{"compound": "AgBa3SbO6", "space_group": "R-3c", "system": "(11-20) facet", "method": "ML-r2SCAN meta-GGA", "VBM depth below vacuum [eV]": 3.17}
{"compound": "Ti2CaBaO6", "space_group": "Amm2", "system": "(100) facet", "method": "ML-r2SCAN meta-GGA", "VBM depth below vacuum [eV]": 4.64}
{"compound": "Al3PO6", "space_group": "R-3", "system": "(01-12) facet", "method": "ML-r2SCAN+U", "VBM depth below vacuum [eV]": 6.07}
{"compound": "SrTi6O13", "space_group": "P-1", "system": "(010) surface", "method": "ML-r2SCAN meta-GGA", "VBM depth below vacuum [eV]": 7.11}
{"compound": "VMn5O6", "space_group": "C2/m", "system": "(131) facet", "method": "ML-r2SCAN+U", "VBM depth below vacuum [eV]": 3.34}
{"compound": "Sc9Al7O24", "space_group": "P-1", "system": "(111) facet", "method": "ML-r2SCAN meta-GGA", "VBM depth below vacuum [eV]": 6.56}
{"compound": "Bi2Ba2O7", "space_group": "Imma", "system": "(100) facet", "method": "ML-r2SCAN meta-GGA", "VBM depth below vacuum [eV]": 5.44}
{"compound": "Sn2GeO4", "space_group": "P-1", "system": "(110) facet", "method": "ML-r2SCAN meta-GGA", "VBM depth below vacuum [eV]": 5.23}
{"compound": "NdB3MoP3O16", "space_group": "I41/a", "system": "(001) facet", "method": "ML-r2SCAN meta-GGA", "remark": "4f levels left out", "VBM depth below vacuum [eV]": 6.60}
{"compound": "Zn2CuSr2N3", "space_group": "P63/mmc", "system": "(0001) facet", "method": "ML-r2SCAN meta-GGA", "VBM depth below vacuum [eV]": 3.69}
{"compound": "Mo7TcS16", "space_group": "Amm2", "system": "(100) surface", "method": "ML-r2SCAN+rVV10", "VBM depth below vacuum [eV]": 5.70}
{"compound": "Cs2SrF4", "space_group": "Cmce", "system": "(010) surface", "method": "ML-r2SCAN+rVV10", "VBM depth below vacuum [eV]": 6.47}
{"compound": "Nb3TmO9", "space_group": "P21/m", "system": "(10-1) facet", "method": "ML-r2SCAN meta-GGA", "remark": "4f levels left out", "VBM depth below vacuum [eV]": 6.89}
{"compound": "ScAgGeSe3", "space_group": "R3m", "system": "(11-20) facet", "method": "ML-r2SCAN meta-GGA", "VBM depth below vacuum [eV]": 5.38}
{"compound": "NaBiTe2", "space_group": "Fdd2", "system": "(100) surface", "method": "ML-r2SCAN+rVV10", "VBM depth below vacuum [eV]": 5.08}
{"compound": "CsPaAs2", "space_group": "R-3m", "system": "(0001) surface", "method": "ML-r2SCAN+rVV10", "VBM depth below vacuum [eV]": 1.51}